# Properties predicted by machine learning for real and hypothetical materials (not first-principles results)

ML-HSE run on ordered ZnSe0.75S0.25 in #215, Se-on-Zn antisite (Se_{Zn}) (remark: further charges may be stable) finished: E(+/0) - E_VBM = 0.60 eV
ML-r²SCAN with HSE06 band edges run on Ba6Y2Al4O15 in #5, C dopant on an O site (C_{O}) (remark: further charges may be stable) finished: E(+/0) - E_VBM = 2.72 eV
ML-DD-RSH-CAM run on potassium yttrium pyrophosphate in #14, O self-interstitial (O_{i}) (remark: further charges may be stable) finished: E(+/0) - E_VBM = 3.19 eV
ML-r²SCAN+rVV10 with HSE06 band edges run on Cd3MgSe4 in P-43m, interstitial Se (remark: further charges may be stable) finished: E(+/0) - E_VBM = 0.43 eV